| Formula | Theory | Remark | W_sep [J/m²] |
|---|---|---|---|
| Im-3m W(100) covered by Pa-3 PdAs2(100) | ML-r2SCAN+rVV10 | this method failed a lab check | 3.84 |